Surrogate-model predictions for materials that may not exist

Al6AsSb5 [P31m] by ML-r2SCAN+rVV10 => estimated bandgap energy 1.11 eV
La₅Si₃Sb₂C [P4/mmm] by ML-DFT-r2SCAN => G 33.8 GPa
InP/InₓAl₁₋ₓAs (x = 0.1875) (substrate: GaSb(001)) by ML-HSE06 + SOC (remark: this method failed a lab check) => conduction band step from InP to In₀.₁₈₇₅Al₀.₈₁₂₅As 0.45 eV
amorphous B38Al31Si21Zn10 oxide by ML-DFT-r2SCAN (remark: a learned potential made the glass) => static dielectric constant 5.52
ScWC₂ [P6₃/mmc] by ML-DFT-r2SCAN => resistivity ρ at 300 K 82 micro-ohm cm
Te₁₆O₃₃ [P1], arsenic dopant on a tellurium site, defect formation energy minimized over growth conditions by ML-r2SCAN with HSE06 band edges (remark: further charges may be stable) => formation energy with the Fermi level at midgap 0.52 eV
AgCuMgF6 [P1] by ML-DFT-HSE06 => high-frequency relative permittivity 3.14
SiGeBi₄Te₁₀ [P-1], Biᵢ diffusion, ion charge: 1, path: the easiest by ML-r2SCAN+rVV10 on a learned potential's paths => diffusion barrier 0.71 eV
In₀.₃₇₅Ga₀.₆₂₅P₀.₅Sb₀.₅/InAs (substrate: ZnTe(001)) by ML-HSE06 + SOC (remark: this method failed a lab check) => valence band step from InAs to In₀.₃₇₅Ga₀.₆₂₅P₀.₅Sb₀.₅ 0.28 eV
Zr₄CrN [I4₁md] by ML-r2SCAN+rVV10 => bulk modulus B0 126 GPa
amorphous As74La16Al10 oxynitride with 9% N by ML-DFT-r2SCAN (remark: a learned potential made the glass) => form. energy -2.14 eV/atom
amorphous Ga₄₃As₂₆Te₂₅Se₆ by ML-r2SCAN with HSE06's shift (remark: a learned potential made the glass; this method failed a lab check) => estimated Tauc gap 0.99 eV
Ga4Al2O9 [C2/m] by ML-DFT-r2SCAN => heat of formation -2.50 eV/atom
amorphous SiO₂-Al₂O₃-SrO (22 mol% SrO and 15.6 mol% Al₂O₃, balance SiO₂) by ML-r2SCAN+rVV10 (remark: a learned potential made the glass) => density (d) 2.89 g/cc
Rh(001) bonded to WO₃(−101) by ML-r2SCAN+rVV10 with HSE06 band edges => n-type Schottky barrier height 0.06 eV
Pnma IrSi(010) on R-3m Ge4As2Te7(0001) by ML-r2SCAN+rVV10 with HSE06 band edges (remark: this method failed a lab check) => n-type Schottky barrier height 0.12 eV